| Compound | Space group | System | Theory | Polycrystalline lattice thermal conductivity (100 nm grain size) [W/mK] |
|---|---|---|---|---|
| Li₂Zn₃Cr₂F₁₀ | C2, no. 5 | at 300 K | ML-r2SCAN+U | 1.91 |
| CsLaSeS | R3m, no. 160 | at 300 K | ML-r2SCAN+rVV10 | 2.00 |
| Mg2SnSe3F2 | Pnma | at 300 K | ML-r²SCAN | 1.39 |
| Nd₃O₃S | R3̄, no. 148 | at 300 K | ML-r²SCAN | 5.2 |
| Na₃BP₂ | C2/c, no. 15 | at 300 K | ML-r2SCAN+rVV10 | 1.17 |
| Sr6HfO8 | Fm-3m | at 300 K | ML-r²SCAN | 2.97 |
| Sr₂HfPo₂S₂ | I4/mmm, no. 139 | at 300 K | ML-r2SCAN+rVV10 | 1.95 |
| C4H6O2S4 | P-1 | at 300 K | ML-r²SCAN | 1.57 |
| RhScO₃ | R3̄c, no. 167 | at 300 K | ML-r²SCAN | 11.9 |
| K₂Mn₃Se₄ | Ibam, no. 72 | at 300 K | ML-r2SCAN+rVV10 | 0.94 |
| TaO2Br | Pnma | at 300 K | ML-r2SCAN+rVV10 | 5.9 |
| Fe₂(SeO₃)₃ (ferric selenite) | P6₃/m, no. 176 | at 300 K | ML-r²SCAN | 2.24 |
| Ca₃La₃Gd₃Ti₂O₁₆ | P1̄, no. 2 | at 300 K | ML-r²SCAN | 1.65 |
| Tm₂Cu(SeO₄)₂(TeO₃)₂ | P1̄, no. 2 | at 300 K | ML-r²SCAN | 1.83 |
| CsEu(SeO₄)₂ | P1̄, no. 2 | at 300 K | ML-r²SCAN | 0.77 |
| Na₄NbSbO₇ | Pnma, no. 62 | at 300 K | ML-r²SCAN | 1.83 |
| CoSbO3F2 | Cmcm | at 300 K | ML-r2SCAN+U | 5.0 |
| SrS₂O₇ (strontium disulfate) | P1̄, no. 2 | at 300 K | ML-r²SCAN | 0.63 |
| Ag3(NO3)2 | Pc | at 300 K | ML-r2SCAN+rVV10 | 0.70 |
| RaEu2PdO5 | P4/mbm | at 300 K | ML-r²SCAN | 1.92 |
| CoBSb3P3O12 | Pmmn | at 300 K | ML-r²SCAN | 1.56 |
| SmWN₃ | P2₁/m, no. 11 | at 300 K | ML-r²SCAN | 5.1 |
| MgBe₂S₃ | Imm2, no. 44 | at 300 K | ML-r²SCAN | 14.2 |
| Mg₃In₂Cl₈ | C2/m, no. 12 | at 300 K | ML-r2SCAN+rVV10 | 0.81 |